Estimates from a network trained on simulations for known or invented materials (not first-principles results):

Q: What does ML-r²SCAN+rVV10 give for amorphous 68.5HfO₂-19.6ZrO₂-8.7Ta₂O₅-3.3SiO₂ (mol%) (remark: a learned potential made the glass)?
A: The modulus of elasticity in tension is 137 GPa.

Q: What does ML-r²SCAN+rVV10 give for amorphous 52TiO₂·48HfO₂ (remark: a learned potential made the glass)?
A: The modulus of elasticity in tension is 136 GPa.

Task: estimate the ML-r²SCAN+rVV10 result for amorphous Ga53Sn31Zn8Zr8 oxide (remark: a learned potential made the glass).
Answer: modulus of elasticity in tension 125 GPa

Task: estimate the ML-r²SCAN+rVV10 result for amorphous 40Ga₂O₃·33In₂O₃·27Al₂O₃ (remark: a learned potential made the glass).
Answer: modulus of elasticity in tension 117 GPa

Task: estimate the ML-r²SCAN+rVV10 result for amorphous Ni56Zr44 oxide (remark: a learned potential made the glass).
Answer: modulus of elasticity in tension 125 GPa

Q: What does ML-DFT (r2SCAN) give for Cu₅₈Al₄₂ glass (remark: a learned potential made the glass; the modulus is about 15% above a fully relaxed glass's)?
A: The modulus of elasticity in tension is 110 GPa.

Q: What does ML-r²SCAN+rVV10 give for amorphous Zr56H19N25 at 2.744 g/cm³ (remark: a learned potential made the glass)?
A: The modulus of elasticity in tension is 177 GPa.

Task: estimate the ML-r²SCAN+rVV10 result for amorphous C57H29Si14 at 2.372 g/cm³ (remark: a learned potential made the glass).
Answer: modulus of elasticity in tension 201 GPa

Task: estimate the ML-r²SCAN+rVV10 result for amorphous 67.5HfO₂-12.6Y₂O₃-12.6P₂O₅-7.3La₂O₃ (mol%) (remark: a learned potential made the glass).
Answer: modulus of elasticity in tension 106 GPa

Task: estimate the ML-r²SCAN+rVV10 result for amorphous 69.3SnO₂-11.8Ga₂O₃-11.8Na₂O-7.2In₂O₃ (mol%) (remark: a learned potential made the glass).
Answer: modulus of elasticity in tension 107 GPa

Q: What does ML-r²SCAN+rVV10 give for amorphous As7Te93 (remark: a learned potential made the glass)?
A: The modulus of elasticity in tension is 18.9 GPa.

Q: What does ML-DFT (r2SCAN) give for amorphous Ca47Ti41Cu12 (remark: a learned potential made the glass; the modulus is about 15% above a fully relaxed glass's)?
A: The modulus of elasticity in tension is 28.6 GPa.

Task: estimate the ML-r²SCAN+rVV10 result for amorphous Si₀.₅₇B₀.₃₁Al₀.₁₂O₁.₃₄₃N₀.₂₉₅ (remark: a learned potential made the glass).
Answer: modulus of elasticity in tension 76 GPa

Q: What does ML-r²SCAN+rVV10 give for amorphous Si65Zr20La15 oxynitride with 35% N (remark: a learned potential made the glass)?
A: The modulus of elasticity in tension is 115 GPa.

Q: What does ML-r²SCAN+rVV10 give for amorphous 31.9La₂O₃-35.5SiO₂-22.7HfO₂-9.9Al₂O₃ (mol%) (remark: a learned potential made the glass)?
A: The modulus of elasticity in tension is 90 GPa.

Q: What does ML-r²SCAN+rVV10 give for amorphous P₂₀Se₁₈S₆₂ (remark: a learned potential made the glass)?
A: The modulus of elasticity in tension is 11.2 GPa.